Estimated by a model fitted to DFT

ML-r2SCAN+rVV10 gives a film of ScNiSb(110) on CsGeI$_3$(11$\bar{2}$0) an ideal work of separation (W$_{sep}$) of 1.36 J/m2.
ML-r2SCAN+rVV10 predicts that a film of CuAu(110) on Cu$_2$CdSnS$_4$(103) (remark: this method failed a lab check: work of separation) has an ideal work of separation (W$_{sep}$) of 1.21 J/m2.
ML-r2SCAN+rVV10 gives P-62m Pt2Ge(10-10) on I4/mcm Mo5Si3(110) an ideal work of separation (W$_{sep}$) of 4.06 J/m2.
ML-r2SCAN+rVV10 gives Pbam Ru5Si3(100) on Pmc21 AlGaN2(010) [wurtzite (10-10)] (remark: this method failed a lab check: work of separation) an ideal work of separation (W$_{sep}$) of 2.75 J/m2.
ML-r2SCAN+rVV10 predicts that a film of MoP(0001) on SrMg(100) has an ideal work of separation (W$_{sep}$) of 2.53 J/m2.
ML-r2SCAN+rVV10 gives a film of BaMoO$_3$(100) on Mo$_3$Si(110) an ideal work of separation (W$_{sep}$) of 3.51 J/m2.
ML-r2SCAN+rVV10 predicts that the Os(0001)/TiO2-terminated BaTiO$_3$(001) interface (remark: this method failed a lab check: a work of adhesion's change between two substrates) has a separation work of 2.12 J/m2.
ML-r2SCAN+rVV10 predicts that the Pb(111)/C49-type TiSi$_2$(010) interface (remark: this method has passed no lab check, and failed one on pairs that react) has a separation work of 1.34 J/m2.
ML-r2SCAN+rVV10 predicts that a film of CoSn(0001) on Gd$_2$BiO$_2$(103) has an ideal work of separation (W$_{sep}$) of 1.75 J/m2.
ML-r2SCAN+rVV10 gives a film of Hf(10$\bar{1}$0) on Ca(100) an ideal work of separation (W$_{sep}$) of 1.74 J/m2.
ML-r2SCAN+rVV10 gives a film of bcc W(100) on ScTaO$_4$(010) (remark: this method failed a lab check: work of separation) an ideal work of separation (W$_{sep}$) of 2.11 J/m2.
ML-r2SCAN+rVV10 predicts that a film of LaGa$_2$(10$\bar{1}$1) on NiSi(001) has an ideal work of separation (W$_{sep}$) of 2.31 J/m2.
ML-r2SCAN+rVV10 predicts that a film of SrTl(110) on CoGe(110) has an ideal work of separation (W$_{sep}$) of 1.95 J/m2.
ML-r2SCAN+rVV10 predicts that a film of Na(110) on Mo$_2$B(211) has an ideal work of separation (W$_{sep}$) of 1.43 J/m2.
ML-r2SCAN+rVV10 gives a film of MgB$_2$(0001) on TiB$_2$(0001) an ideal work of separation (W$_{sep}$) of 9.29 J/m2.
ML-r2SCAN+rVV10 predicts that a film of hexagonal CdSe(10$\bar{1}$0) on BaSnO$_3$(100) has an ideal work of separation (W$_{sep}$) of 0.93 J/m2.
ML-r2SCAN+rVV10 predicts that LaCrO3 (001) [Pnma] deposited on PtO2 (100) [Pnnm] has an ideal work of separation (W$_{sep}$) of 3.19 J/m2.
ML-r2SCAN+rVV10 predicts that a film of K(110) on LaRu$_2$(111) has an ideal work of separation (W$_{sep}$) of 0.72 J/m2.
ML-r2SCAN+rVV10 gives a film of ScPt$_3$(100) on PtSn(10$\bar{1}$1) an ideal work of separation (W$_{sep}$) of 3.06 J/m2.
ML-r2SCAN+rVV10 predicts that a film of IrO$_2$(110) on fcc Co(110) has an ideal work of separation (W$_{sep}$) of 2.78 J/m2.
ML-r2SCAN+rVV10 predicts that a film of BiCuS$_2$(001) on PtP$_2$(100) has an ideal work of separation (W$_{sep}$) of 0.87 J/m2.
ML-r2SCAN+rVV10 gives Fm-3m TaN(100) on P4/mmm PdHg(110) an ideal work of separation (W$_{sep}$) of 1.83 J/m2.
ML-r2SCAN+rVV10 gives a film of NiTe$_2$(0001) on Pd$_2$Si(10$\bar{1}$0) an ideal work of separation (W$_{sep}$) of 1.61 J/m2.
ML-r2SCAN+rVV10 gives a film of ScAs(100) on Ir(100) an ideal work of separation (W$_{sep}$) of 3.77 J/m2.